ZrGe on top of CdZnTe2(110) / ML-r²SCAN with HSE06 band edges (remark: this method failed a lab check) / barrier height Φ_Bp: 0.96 eV
Zn7CrMo16O32 (space group I222) / ML-r²SCAN+U / maximum local magnetic moment: 2.51 μ_B
Ca2HgPAs (space group Imm2), at 300 K / ML-r²SCAN+rVV10 / polycrystalline lattice thermal conductivity (100 nm grain size): 1.02 W/m·K
PtRhF6 (space group R-3) / ML-r2SCAN / vib. free energy (600 K): -71 meV per atom
Li2Cd2AsSe2O8F7 (space group Pnma) / ML-r2SCAN / mean LO phonon frequency ω_LO: 45.3 meV
HfTa2O7 (space group Pnma) / ML-r²SCAN+rVV10 / mass density: 8.90 g/cm3
Ca2MgTeO6 (space group R-3) / ML-HSE06 / estimated minimum direct band gap with spin-orbit coupling: 5.29 eV
melt-quenched amorphous Nb0.47Si0.25Hf0.22Al0.06O2.205 / ML-r²SCAN+rVV10 (remark: a learned potential made the glass) / average cation CN: 5.18